Learned estimates of DFT results for real and hypothetical materials (not simulated directly).

formula & symmetry & system & functional & remark & result \\
\hline
Mg2PN3 & Cmc21 & C on N's site, in the growth that favours it most & ML-r2SCAN with HSE06 band edges & further charges may be stable & E_f(q = 0, EF = E_VBM) 2.16 eV \\
Zn2LaCsCl8 & R-3, No. 148 & - & ML-r2SCAN+rVV10 & - & spacing of the two lowest CBs 0.03 eV \\